Estimates from a network trained on simulations for real and hypothetical materials (not calculations).

Task: estimate the ML-r²SCAN with HSE06's shift result for Al0.33La0.28Hf0.27Zr0.12Ox glass (remark: a learned potential made the glass; this method failed a lab check).
Answer: estimated Tauc gap 5.6 eV

Q: What does ML-r²SCAN with HSE06's shift give for Al-Si-B-O-N glass (cation ratio Al:Si:B = 63:32:5, N/(N+O) = 0.51) (remark: a learned potential made the glass; this method failed a lab check)?
A: The estimated Tauc gap is 4.8 eV.